Please note that all values here are machine-learned estimates of the indicated method's results, not actual calculations or measurements. Some random noise has been added.

Using surrogate HSE06, we find that the pairwise binding energy for the nearest-neighbour configuration of Zn substituting for Si and one Ta atom in an interstitial position in SiGe, ordered as zinc blende (the real alloy is random) (remark: all defects neutral) is 1.9 eV.
We report the surrogate HSE06 association energy (energy released on pairing, with all species neutral) for the 1NN complex of substitutional Al on the Ge site with Cd at a site normally held by Ge in Ge as 0.53 eV.
Surrogate r2SCAN+rVV10 separation energy per unit area (after relaxation, impurity kept on the side that minimizes the energy) for the Pb(111)/RuB2(110) (ruthenium diboride structure) junction incorporating H at a coverage of 1.50 ML (remark: this method has passed no lab check, and failed one on pairs that react): about 0.6 J/m2.
With surrogate HSE06, the neutral-pair binding energy for one Ta atom in place of a host Si atom and As at a site normally held by Si in adjacent positions in the SiGe, ordered as zinc blende (the real alloy is random) lattice is 0.4 eV.
The surrogate r2SCAN segregation energy per atom (most stable interface position minus a position inside the semiconductor) for the Bi (arsenic type)/Si(111) heterointerface hosting the Be_Si substitutional defect (remark: an idealized interface) is about -0.6 eV.
The dopant segregation energy (best interface site relative to the semiconductor interior, negative if the interface is preferred) obtained with surrogate r2SCAN for Te on the Si sublattice at the interface that Si(001) forms with BaSi6 (relaxed from COD 8103027) (remark: an idealized interface) is -3.29 eV.
The value we adopt for the surrogate HSE06 binding energy (cost of moving the two defects far apart, all species neutral) of Bi occupying one Ge site directly beside Zr occupying one Ge site in SiGe, ordered as zinc blende (the real alloy is random) is 1.0 eV.
Based on surrogate HSE06, the association energy (energy released on pairing, with all species neutral) for substitutional Cu and the Si-on-Ge substitution on neighbouring sites in germanium is estimated at about -0.12 eV.
In the surrogate HSE06 description of interstitial Na adjacent to Br on a host lattice site in Si (Fd-3m), the pair binding energy (neutral charge states, negative if unbound) is 1.2 eV.
System: the V_N defect with one Fe atom in place of a host Al atom as its nearest neighbour in AlN (P63mc); functional: surrogate HSE06; pairing energy (isolated neutral defects minus neutral pair, positive if bound): 1.5 eV.
The pair stabilization energy (energy saved by combining two neutral defects into a neutral complex) that surrogate HSE06 assigns to a single Mn interstitial with the Sb-on-Ti substitution as its nearest neighbour in TiO2 (I41/amd) is 0.5 eV.
With the surrogate HSE06 functional, the pairwise binding energy for the nearest-neighbour pair of Ta at an interstitial site and Re on the Si sublattice in SiGe, ordered as zinc blende (the real alloy is random) (remark: all defects neutral) works out to about 2.2 eV.
For the Pd(001)/delafossite-type PtCoO2(11-20) junction incorporating S at an areal density of 12.7 nm^-2 (remark: not checked against measurements), the impurity-modified work of separation expected from surrogate r2SCAN is 1.19 J/m2.
For germanium with Al at an interstitial site sitting right next to one B atom in place of a host Ge atom, the binding energy (neutral pair relative to its separate neutral parts, positive if bound) at the surrogate HSE06 level of theory is about 1.18 eV.
The dopant segregation energy obtained with surrogate r2SCAN for the Ti3Cu4 (relaxed from COD 1525233)/SiGe(001) interface with the Mn_i defect (remark: an idealized interface) is -2.3 eV.
With surrogate r2SCAN+rVV10, the relaxed separation work for Rh(111) bonded to Si-ended La2SiO5(010) (X1 oxyorthosilicate structure) with 8.1 atoms/nm² of B in between (remark: this method failed a lab check: a work of adhesion's change between two substrates) is 2.0 J/m2.
Q: What is the surrogate r2SCAN+rVV10 relaxed work of separation (impurity left on the energetically preferred surface) for the In(101)/MnP-type NiSi(011) interface after the addition of 5.0e14 C atoms per square centimetre (remark: this method has passed no lab check, and failed one on pairs that react)? A: 1.33 J/m2.
With exchange and correlation described by surrogate HSE06, the binding energy (cost of moving the two defects far apart, all species neutral) for bulk 2H-MoS2 with Mn at an interstitial site sitting right next to a single Pt atom replacing Mo is 2.11 eV.
